Values estimated by a neural network for real and hypothetical materials (not calculations)

When a (112) slab of tetragonal Co4Nb5 in #139 is calculated with ML-r2SCAN, the electron work function is 3.89 eV.